Machine-learning estimates, not calculations

Crystal & Method & Remark & Work of separation [J m-2] \\
\hline
MgCN₂(011̄2) [R3̄m] on top of CdAs₂O₆(101̄0) [P3̄1m] & ML-r2SCAN+rVV10 & - & 0.8 \\
Pm-3m ScPd3(111) on I41/amd YSi2(001) & ML-r2SCAN+rVV10 & - & 3 \\
P42/nmc HfO2(100) on R-3 Ba2BiSbO6(11-20) & ML-r2SCAN+rVV10 & - & 2.07 \\
Sc(0001) coating on Ti₅Si₃(101̄0) & ML-r2SCAN+rVV10 & this method has passed no lab check, and failed one on pairs that react & 3.26 \\
Mg₃NF₃(100) [Pm3̄m] on top of NdSe₂(100) [P2₁/c] & ML-r2SCAN+rVV10 & - & 0.87 \\
Cmcm CaAg(010) on Pm-3m TbMg(111) & ML-r2SCAN+rVV10 & - & 1.4 \\
TaN(112̄0) [P6̄m2] on top of YCu₅(101̄0) [P6/mmm] & ML-r2SCAN+rVV10 & - & 3.8 \\
Ta(110) coating on Ta₂B(101) & ML-r2SCAN+rVV10 & this method has passed no lab check, and failed one on pairs that react & 4.79 \\